# Predictions of a model fitted to DFT for real and hypothetical materials (not first-principles results)

[ML-DFT-r2SCAN] Rh11Sn9 (space group Cm): incompressibility = 153 GPa